Machine-learning estimates, not calculations

According to ML-estimated HSE06, Nb on Hf's site next to Ti on Hf's site in m-HfO2 has a binding energy (positive if they attract) (Fermi level at the host's own trapped hole's level) of -0.1 eV.
According to ML-estimated HSE06, Ga substituting for Si directly beside a single Ba atom replacing Si in 4H-SiC [P63mc] (remark: shallow levels aren't counted) has a -2/-3 ionization level above the VBM of 2.45 eV.